Neural-network predictions for possibly hypothetical materials (not calculations).

ScH2 on Ge(001); ML-r2SCAN; interface energy 0.58 J/m²
TiRu on AlGaAs2(001); ML-r2SCAN; interface energy 1.20 J/m²
Gd in contact with 4H-SiC(000-1); ML-r2SCAN; interface energy 0.71 J/m²
ZrGa₂ in contact with GaP(001); ML-r2SCAN; interface energy 0.73 J/m²
PtBi₂ in contact with Si(110); ML-r2SCAN; interface energy 0.47 J/m²
ScAg₄ in contact with AlN(10-10); ML-r2SCAN; interface energy 1.40 J/m²
ZrRuSi in contact with 4H-SiC(0001); ML-r2SCAN; interface energy 1.77 J/m²
RhGe in contact with 4H-SiC(0001); ML-r2SCAN; interface energy 1.40 J/m²